# Machine-learning estimates for real and hypothetical materials

When Au$_{3}$InSb$_{2}$ (I4/mmm, tetragonal) is calculated with ML-r2SCAN, the predicted band gap E$_{g}$ is 0.00 eV.
We ran ML-r²SCAN with HSE06 band edges on a Cl substitutional on O (Cl$_{O}$) in Ag$_{2}$O$_{3}$S (P2$_{1}$/c, monoclinic) (remark: further charges may be stable) and found that its (0/−1) CTL above the VBM is 2.17 eV.
When an O vacancy (V$_{O}$) in C$_{10}$H$_{23}$NO$_{4}$ (P$\bar{1}$, triclinic) is calculated with ML-DD-RSH-CAM (remark: further charges may be stable), the (+1/0) CTL above the VBM is 3.65 eV.
We ran ML-r²SCAN+rVV10 on Sb(0001) in contact with LaGaO$_{3}$(100) (orthorhombic perovskite type) (remark: this method failed a lab check) and found that its work of separation is 0.42 J/m2.
We ran ML-HSE06 + SOC on In0.0625Al0.6875Ga0.25Sb/In0.8125Al0.1875As0.6875Sb0.3125 on InP(001) (remark: this method failed a lab check) and found that its conduction band discontinuity ΔE$_{c}$ (positive if higher in the second layer) is -0.69 eV.
We ran ML-r2SCAN on BiCaIS$_{2}$ (P$\bar{1}$, triclinic) and found that its ε$_{∞}$ (r2SCAN) is 5.98.
We ran ML-r2SCAN on InMgPr (P$\bar{6}$2m, hexagonal) and found that its rigidity modulus is 37.6 GPa.
We ran ML-r²SCAN+rVV10 with HSE06 band edges on P2$_{1}$/c TaON(100) contacted by Fm$\bar{3}$m TaN(100) (remark: this method failed a lab check) and found that its n-type Schottky barrier height is 0.43 eV.